orthorhombic BaC<sub>2</sub> (Cmce, orthorhombic); ML-HSE06+D3; estimated band gap 3.06 eV
rhombohedral TaGaO<sub>2</sub> (R3m, rhombohedral); ML-DFT-HSE06; estimated band gap 0.00 eV
tetragonal Pb<sub>2</sub>GaO<sub>3</sub>I (I4/mmm, tetragonal); ML-DFT-HSE06; estimated band gap 2.42 eV
monoclinic Mo<sub>2</sub>Ba<sub>3</sub>O<sub>6</sub>N<sub>2</sub> (C2/c, monoclinic); ML-DFT-HSE06; estimated band gap 4.37 eV
tetragonal BeMg<sub>3</sub>Se<sub>4</sub> (I-42m, tetragonal); ML-GW (G0W0@r2SCAN); estimated band gap 4.71 eV
SrB4O6F2 (Cc); ML-DFT-HSE06; estimated band gap 8.02 eV
trigonal MgTe<sub>2</sub>O<sub>6</sub> (P-31m, trigonal); ML-DFT-HSE06; estimated band gap 1.98 eV
monoclinic Ga<sub>6</sub>Ba<sub>4</sub>O<sub>13</sub> (C2, monoclinic); an ML model of an optimally tuned hybrid with spin-orbit coupling; estimated band gap 5.71 eV